{"formula": "tetragonal Cs₂HgO₂(001) deposited on monoclinic Hf₂Te(001)", "xc": "ML-r²SCAN+rVV10", "remark": "this method failed a lab check", "work of separation [J/m²]": 0.37}
{"formula": "Rb₂ThBr₈", "sg": "C2/m", "xc": "ML-r²SCAN+rVV10", "mean electron effective mass [electron masses]": 7.8}